Properties predicted by machine learning for possibly hypothetical materials (not first-principles results).

* junction between GaAsP (P fraction 0.3125) and AlAs on a (001) InP substrate: ML-HSE06 + spin-orbit coupling (remark: this method failed a lab check) CBM of AlAs relative to GaAs0.6875P0.3125 0.2 eV
* junction between HgMgSe (Hg fraction 0.0625) and In0.6875Al0.3125As0.5P0.5 on a (110) Ge substrate: ML-HSE06 + spin-orbit coupling (remark: this method failed a lab check) CBM of In0.6875Al0.3125As0.5P0.5 relative to Hg0.0625Mg0.9375Se -0.1 eV